Machine-learning estimates, not calculations

Q: What does ML-HSE06 give for a single Zn atom replacing Ge next to one Co atom in an interstitial position in germanium?
A: The binding energy for Zn_Ge(-2) + Co_i(+1) → Zn_Ge–Co_i(-1) is 0.77 eV.

Q: What does ML-HSE06 give for interstitial Cu next to interstitial N in m-HfO2?
A: The binding energy, neutral complex from neutral partners is 3.28 eV.

Task: estimate the ML-HSE06 result for Y on Ga's site next to interstitial N in wurtzite GaN.
Answer: association energy for Y_Ga(0) + N_i(+2) → Y_Ga–N_i(+2) 0.17 eV

Task: estimate the ML-predicted HSE06 result for a nearest-neighbor pair of interstitial H and a Cl interstitial in cubic Y2O3 (Ia-3).
Answer: fixed-charge binding energy for Cl_i(-1) + H_i(-1) → Cl_i–H_i(-2) -0.04 eV

Q: What does ML-HSE06 give for the first-neighbour pair formed by an extra C atom between lattice sites and a single Cl atom replacing O in monoclinic Ga2O3?
A: The charge-conserving binding energy for Cl_O(+1) + C_i(0) → Cl_O–C_i(+1) is -0.08 eV.

Task: estimate the ML-predicted HSE06 result for the B-on-C substitution paired with the C monovacancy at nearest-neighbour distance in diamond (C).
Answer: binding energy (positive if they attract) (B_C(-1) + v_C(0) → B_C–v_C(-1)) 2.33 eV

Task: estimate the estimated HSE06 result for one Ga atom in place of a host Hf atom immediately neighbouring the La-on-Hf substitution in Hf0.5Zr0.5O2 in hafnia's polar orthorhombic form, with Hf and Zr in alternate (001) planes.
Answer: fixed-charge binding energy for Ga_Hf(0) + La_Hf(0) → Ga_Hf–La_Hf(0) 1.11 eV

Task: estimate the ML-HSE06 result for substitutional hafnium on the indium sublattice next to a vacant indium site in bixbyite In2O3.
Answer: binding energy of the neutral pair 1.26 eV